Approximate values from a learned model for possibly hypothetical materials (not first-principles results):

BaCaS2 (P4/n), Ca vacancy by ML-DFT-HSE06 (remark: further charges may be stable) -> (0/−) charge transition level above the VBM 0.98 eV
Fmmm Cs2P3(111) on a R-3m RbNdSe2(0001) substrate by ML-r2SCAN+rVV10 with HSE06 band edges (remark: 4f levels left out) -> valence band step from RbNdSe2 to Cs2P3 1.15 eV
Li2GeVO5 (P4/nmm, tetragonal) by ML-r2SCANh (remark: without LO-TO splitting) -> highest phonon wavenumber at q = 0 (without LO–TO splitting) 943 cm^-1
Sr2NCl (R-3m, rhombohedral) by ML-r2SCAN+rVV10 -> ΔE_f -1.75 eV/atom
amorphous Ti67Hf33 oxide by ML-r2SCAN with HSE06's shift (remark: a learned potential made the glass; this method failed a lab check) -> predicted optical gap E_opt from Tauc extrapolation 4.11 eV
Ba2Ni3Sn3Au4 (P6/mmm, hexagonal) by ML-DFT-r2SCAN -> plasma frequency ω_p 4.02 eV
CaGa2N2 (R-3m, rhombohedral), (10-11) surface plane by ML-DFT-r2SCAN -> ionization potential (IP) 3.13 eV
aluminum containing dissolved technetium at 750 kelvin by ML-DFT-r2SCAN -> segregation free energy at grain boundaries (ΔF_seg) -0.27 eV
ScRu2Al2 (I4/mmm, tetragonal) by ML-DFT-r2SCAN -> predicted band gap 0.00 eV
Sr8As3PBr4 (R-3m) by ML-r2SCAN+rVV10 -> K_0 33.2 GPa
a-(In2O3)0.351(SnO2)0.324(MgO)0.324 by ML-r2SCAN+rVV10 (remark: a learned potential made the glass) -> dens. 6.16 g/cc
P63/mcm Zr5Al3C(10-10) deposited on Pm-3m CoAl(110), coincidence cell 2 by ML-r2SCAN+rVV10 (remark: this method failed a lab check) -> work per unit area to separate the interface into two free surfaces 3.62 J/m2
Pnma LaAsTe(001) on a F-43m AlSb(110) substrate by ML-r2SCAN+rVV10 with HSE06 band edges -> valence band step from AlSb to LaAsTe 0.15 eV
HgGe(PO4)2 (C2/m, monoclinic) by ML-DFT-r2SCAN -> hole eff. mass 1.90 mₑ
CaAc2Si2S2 (R-3m) by ML-DFT-r2SCAN -> G 39.5 GPa
LiCd4P3 (P422), temperature: 300 by ML-DFT-r2SCAN -> r2SCAN-BTE orientationally averaged lattice thermal conductivity at 300 K in the isotopically pure limit 0.97 W/m·K
Hf4Zr8Ga3W3 (Cmmm, orthorhombic) by ML-DFT-r2SCAN -> K_0 125 GPa
a-(GeO2)0.947(Al2O3)0.053 by ML-r2SCAN with HSE06's shift (remark: a learned potential made the glass; this method failed a lab check) -> predicted optical gap E_opt from Tauc extrapolation 4.79 eV
a-(SiO2)0.63(La2O3)0.267(Sc2O3)0.103 by ML-DFT-r2SCAN (remark: a learned potential made the glass) -> predicted E_g including tail states 4.50 eV
RaZn(CN2)2 (Cmcm, orthorhombic) by ML-DFT-r2SCAN -> G 18.5 GPa
Ta0.7Dy0.3O2.2 on top of single-layer WSe2 by ML-r2SCAN with hybrid band edges (remark: a learned potential made the glass; this method failed a lab check; 4f levels left out) -> conduction band step from WSe2 to Ta0.7Dy0.3O2.2 0.84 eV
GaSb0.875As0.125/Al0.625In0.375As interface, pseudomorphic on InAs0.6875P0.3125(001) by ML-HSE06+SOC (remark: this method failed a lab check) -> valence band step from In0.375Al0.625As to GaAs0.125Sb0.875 0.77 eV
Ta4PTe4 (Pbam, orthorhombic) by ML-DFT-r2SCAN -> G 20.0 GPa
Fdd2 PdF4(100) on P42/mnm SnO2(100) by ML-r2SCAN+rVV10 with HSE06 band edges -> valence band step from SnO2 to PdF4 -0.18 eV
Ca2MgPt2 (Immm), (013) surface by ML-DFT-PBEsol -> electron work function 3.23 eV
HoZn2 (P21/c, monoclinic) by ML-DFT-r2SCAN -> G 40.9 GPa
SrSi2O5 (Pbam, orthorhombic) by ML-DFT-r2SCAN -> K_0 181 GPa
amorphous La76Ti24 oxide by ML-DFT-r2SCAN (remark: a learned potential made the glass) -> low-frequency dielectric constant 25.0
a-Ga6Ge21S73 (at.%) by an ML model of a learned potential -> dens. 2.41 g/cc
Ni48Fe42B10 metallic glass (at.%) by ML-DFT-r2SCAN (remark: a learned potential made the glass) -> dens. 8.12 g/cc
a-(Al2O3)0.449(SrO)0.406(SiO2)0.145 by ML-r2SCAN with HSE06's shift (remark: a learned potential made the glass; this method failed a lab check) -> predicted optical gap E_opt from Tauc extrapolation 5.49 eV
PbTiO3/LaScO3 interface, pseudomorphic on PbHfO3(001) by an ML model of a dielectric-dependent hybrid+SOC (remark: this method failed a lab check) -> conduction band step from PbTiO3 to LaScO3 2.75 eV